V2Ga6P (vanadium gallium phosphide) in Cmm2 | ML-DFT (r2SCAN) | estimated band gap: 0.0 eV
Ba2NiAsN in P4/mmm | ML-DFT (r2SCAN) | estimated band gap: 0.0 eV
Al16Sn15VO56 (aluminum tin vanadium oxide) in R-3m | ML-DFT (r2SCAN) | estimated band gap: 1.0 eV
intermetallic Mn2Au in I4/mmm | ML-DFT (r2SCAN) | estimated band gap: 0.0 eV
CaMgAs (calcium magnesium arsenide) in I4/mmm | ML-r2SCAN+rVV10 | estimated band gap: 0.0 eV
CuBeGaSe3 in P21 | ML-r2SCAN+rVV10 | estimated band gap: 1.5 eV
CsSeF5 in Pbcm | ML-DFT (r2SCAN) | estimated band gap: 5.8 eV
W2ReC3 (tungsten rhenium carbide) in P-62m | ML-DFT (r2SCAN) | estimated band gap: 0.0 eV